Estimated by a model fitted to DFT

Task: estimate the ML-predicted hybrid DFT (HSE06) result for S on C's site next to interstitial Cr in 4H-SiC (space group P63mc).
Answer: pairing energy (neutral pair from neutral constituents, positive means attraction) 1.19 eV

Q: What does surrogate hybrid DFT (HSE06) give for a F substitutional on P neighboring a P interstitial in ZB indium phosphide (remark: shallow levels aren't counted)?
A: The ε(0/−) − E_v is 1.28 eV.